Estimates, from a fitted model

Columns: ML-estimated energy of formation [eV/atom]; ML-estimated Debye temperature [kelvins]; ML-estimated thermal conductivity κ [W/(cm K)]; ML-estimated melting temperature T_m [K]
trisilver phosphide | 0.03 200 0.263 953
Fe$_{3}$Ca$_{9}$CrN$_{10}$ | -0.93 440 0.0336 1623
CaB4.5O1.5 | -1.36 890 0.195 2139
TiZr3 | -0.05 280 0.171 1722
AgPH$_{2}$O$_{3}$ | -1.33 240 0.0090 566
LuCs$_{3}$Br$_{6}$ | -2.18 120 0.0052 1079
Ag$_{3}$AsSe$_{4}$ | -0.11 160 0.00371 824
Ru$_{2}$Y | -0.26 260 0.138 2009
Gd$_{4}$P$_{3}$ | -1.53 270 0.0271 2113
Cs2NaCeBr6 | -2.16 140 0.0058 978
SnBe$_{13}$ | 0.01 890 0.54 1683
rhombohedral In$_{6}$Zr$_{7}$ (R$\bar{3}$m, no. 166) | -0.46 280 0.129 1750
Ti$_{0.4}$Mo$_{0.6}$H$_{1.5}$ | -0.22 530 0.204 1268
KNbO(PO4)Cl | -2.55 320 0.0217 1174
Br$_{3}$N | 0.20 120 0.0133 249
stannic chloride | -1.07 130 0.0125 290
Ga$_{6}$MgBa$_{3}$SeO$_{16}$ | -2.42 390 0.0221 1652
CSn | 0.49 460 1.61 1450
ZnI$_{4}$ | -0.40 100 0.0089 446
SmAg3S3 | -0.93 200 0.0050 1275
RbCsI2 | -1.77 120 0.0092 850
Tm2BP3 | -1.09 340 0.053 1870
zirconium(II) fluoride | -3.28 380 0.070 1421
Ba$_{2}$NF | -1.99 220 0.0110 1466
La$_{3}$H$_{2}$Br$_{11}$ | -1.92 160 0.0090 741
AlV2 | -0.19 540 0.227 1783
LaFeI$_{6}$ | -1.01 120 0.0057 783
PbCrSe$_{4}$ | -0.44 170 0.0104 1032
Na2O7Te2 | -1.44 400 0.0299 1108
Re$_{3}$As | 0.01 340 0.154 2226
Ba(BH4)2 | -0.38 300 0.0310 721
Mn$_{3}$Sb$_{4}$ | -0.21 230 0.069 1061